Surrogate-model predictions

We ran estimated r²SCAN+rVV10 on orthorhombic FeSe<sub>2</sub> (010) covered by cubic HfN (100) (remark: this method failed a lab check: work of separation) and found that its work of separation W<sub>sep</sub> is 1.6 J m⁻².
When cubic ScRh<sub>3</sub> (111) covered by hexagonal Co (0001) is calculated with estimated r²SCAN+rVV10, the work of separation W<sub>sep</sub> is 4.1 J m⁻².
We ran estimated r²SCAN+rVV10 on orthorhombic RbO (013) covered by hexagonal TiSe (10-10) (remark: this method failed a lab check: work of separation) and found that its work of separation W<sub>sep</sub> is 0.2 J m⁻².
We ran estimated r²SCAN+rVV10 on cubic Na (110) covered by cubic PdGa (110) and found that its work of separation W<sub>sep</sub> is 1.5 J m⁻².
We ran estimated r²SCAN+rVV10 on orthorhombic CaPtO<sub>3</sub> (001) covered by cubic V (110) (remark: this method failed a lab check: work of separation) and found that its work of separation W<sub>sep</sub> is 5 J m⁻².
We ran estimated r²SCAN+rVV10 on orthorhombic MgTi<sub>2</sub>O<sub>5</sub> (110) covered by tetragonal FeNi (001) (remark: this method failed a lab check: work of separation) and found that its work of separation W<sub>sep</sub> is 1.5 J m⁻².
When I4/mmm HfH2(112) on P-6m2 NbN(10-11) is calculated with estimated r²SCAN+rVV10, the work of separation W<sub>sep</sub> is 3.2 J m⁻².
When trigonal Ge<sub>2</sub>Sb<sub>2</sub>Te<sub>5</sub> (0001) covered by cubic TmAu (111) is calculated with estimated r²SCAN+rVV10 (remark: this method failed a lab check: work of separation), the work of separation W<sub>sep</sub> is 2.1 J m⁻².
When P63/mmc Cr2AlC(10-10) on Pm-3m ThRh3(100) is calculated with estimated r²SCAN+rVV10, the work of separation W<sub>sep</sub> is 3.2 J m⁻².
When cubic RbBr (110) covered by cubic Ac (100) is calculated with estimated r²SCAN+rVV10 (remark: this method failed a lab check: work of separation), the work of separation W<sub>sep</sub> is 0.4 J m⁻².
We ran estimated r²SCAN+rVV10 on Pmmn Cu3Al(001) on P63mc CuI(10-10) (remark: this method failed a lab check: work of separation) and found that its work of separation W<sub>sep</sub> is 1.1 J m⁻².
We ran estimated r²SCAN+rVV10 on cubic Nb<sub>3</sub>Te (111) covered by rhombohedral Sb (0001) and found that its work of separation W<sub>sep</sub> is 2.2 J m⁻².
When trigonal TiTe<sub>2</sub> (0001) covered by tetragonal NbIr (101) is calculated with estimated r²SCAN+rVV10, the work of separation W<sub>sep</sub> is 1.6 J m⁻².
We ran estimated r²SCAN+rVV10 on rhombohedral GaF<sub>3</sub> (01-12) covered by trigonal Tm<sub>2</sub>O<sub>2</sub>S (01-11) and found that its work of separation W<sub>sep</sub> is 0.9 J m⁻².
We ran estimated r²SCAN+rVV10 on P4/mmm MnPt(101) on F-43m ScAuSn(100) (remark: this method failed a lab check: work of separation) and found that its work of separation W<sub>sep</sub> is 2.2 J m⁻².
We ran estimated r²SCAN+rVV10 on cubic Bi<sub>2</sub>Ru<sub>2</sub>O<sub>7</sub> (111) covered by orthorhombic IrSi (010) and found that its work of separation W<sub>sep</sub> is 2.8 J m⁻².
We ran estimated r²SCAN+rVV10 on tetragonal Ta<sub>2</sub>B (001) covered by cubic La (100) and found that its work of separation W<sub>sep</sub> is 3 J m⁻².
We ran estimated r²SCAN+rVV10 on P4/nmm PrOCl(001) on Fm-3m CsF(100) and found that its work of separation W<sub>sep</sub> is 0.3 J m⁻².
When cubic MgAu (110) covered by cubic Nb (110) is calculated with estimated r²SCAN+rVV10, the work of separation W<sub>sep</sub> is 3.2 J m⁻².
We ran estimated r²SCAN+rVV10 on cubic MgRh<sub>2</sub>O<sub>4</sub> (110) covered by orthorhombic FeB (110) (remark: this method failed a lab check: work of separation) and found that its work of separation W<sub>sep</sub> is 3.2 J m⁻².
We ran estimated r²SCAN+rVV10 on monoclinic HfZrO<sub>4</sub> (001) [ferroelectric hafnia (100)] covered by orthorhombic Ca<sub>3</sub>VN<sub>3</sub> (100) and found that its work of separation W<sub>sep</sub> is 1.5 J m⁻².
When orthorhombic ScAlN<sub>2</sub> (010) [wurtzite (10-10)] covered by tetragonal MoO<sub>2</sub> (100) is calculated with estimated r²SCAN+rVV10 (remark: this method failed a lab check: work of separation), the work of separation W<sub>sep</sub> is 2.5 J m⁻².
When trigonal Ge<sub>2</sub>Sb<sub>2</sub>Te<sub>5</sub> (0001) covered by cubic HoTl (110) is calculated with estimated r²SCAN+rVV10 (remark: this method failed a lab check: work of separation), the work of separation W<sub>sep</sub> is 1.2 J m⁻².
We ran estimated r²SCAN+rVV10 on F-43m ZnS(110) on P31c Si3N4(10-10) and found that its work of separation W<sub>sep</sub> is 1.5 J m⁻².